Machine-learning estimates, not calculations

crystal & theory & remark & work of separation [J/m²] \\
\hline
Hf3Ge2(110) [P4/mbm] covered by YGe3(010) [Cmcm] & ML-estimated r2SCAN+rVV10 & - & 2.99 \\
YSF(0001) [P63/mmc] covered by NbN(10-10) [P-6m2] & ML-estimated r2SCAN+rVV10 & this method failed a lab check: work of separation & 0.64 \\
Sc5Ge3(10-11) [P63/mcm] covered by W(110) [Im-3m] & ML-estimated r2SCAN+rVV10 & - & 3.21 \\
C49-structured HfSi2(111) covered by Pt(001) & ML-estimated r2SCAN+rVV10 & this method has passed no lab check, and failed one on pairs that react & 4.69 \\
BaO-ended cubic perovskite-structured BaZrO3(001) covered by Ca(111) & ML-estimated r2SCAN+rVV10 & this method failed a lab check: a work of adhesion's change between two substrates & 0.85 \\
TiRu(110) [Pm-3m] covered by Ta2N(10-10) [P-31m] & ML-estimated r2SCAN+rVV10 & - & 4.27 \\
LiBr(100) [Fm-3m] covered by LaPt2(110) [Fd-3m] & ML-estimated r2SCAN+rVV10 & this method failed a lab check: work of separation & 0.66 \\
TbAs(100) [Fm-3m] covered by ScAl3(100) [Pm-3m] & ML-estimated r2SCAN+rVV10 & - & 1.79 \\
ScVO4(100) [I41/amd] covered by Sn(110) [I41/amd] & ML-estimated r2SCAN+rVV10 & this method failed a lab check: work of separation & 0.52 \\
LaNi2(100) [Fd-3m] covered by ScRh3(110) [Pm-3m] & ML-estimated r2SCAN+rVV10 & - & 3.7 \\
Zr(0001) [P63/mmc] covered by Cr3Si(111) [Pm-3n] & ML-estimated r2SCAN+rVV10 & - & 4.95 \\
Lu2O3(110) [Ia-3] covered by NaAlF4(010) [Cmcm] & ML-estimated r2SCAN+rVV10 & - & 1.28 \\